| Crystal | Symmetry | System | Functional | Remark | Result |
|---|---|---|---|---|---|
| Ca1 O12 Pu3 Rb4 | Im-3m | - | ML-r2SCAN meta-GGA | - | conduction-band effective mass 3 m₀ |
| δ-strontium metasilicate | - | (010) surface plane | ML-r2SCAN meta-GGA | - | surface energy 0.7 J m⁻² |
| Mg1 P2 | C2/c | phosphorus vacancy (V_P) | ML-DD-RSH-CAM | further charges may be stable | (+/0) CTL above the VBM 1.2 eV |
| amorphous Al0.7Si0.17Zr0.13Ox | - | - | ML-r2SCAN with HSE06's shift | a learned potential made the glass; this method failed a lab check | predicted Tauc band gap 5.7 eV |
| amorphous As14Ge11Si13Te62 | - | - | ML-r2SCAN+D3 | a learned potential made the glass | predicted band gap excluding tail states 1.1 eV |
| Al1 Mo6 S11 Ti2 | Pmma | - | ML-r2SCAN meta-GGA | - | ρ(300 K) 212 micro-ohm cm |
| amorphous Hf59Ir23Fe18 oxide | - | - | ML-r2SCAN+rVV10 | a learned potential made the glass | Young's modulus (Y) 124 GPa |
| SiGe (90.625% Ge)/Hg0.1875Zn0.8125S0.6875Se0.125Te0.1875 heterojunction, strained to GaAs (001) | - | - | ML-HSE06+SOC | this method failed a lab check | Ev(Si0.09375Ge0.90625) - Ev(Hg0.1875Zn0.8125S0.6875Se0.125Te0.1875) 1.2 eV |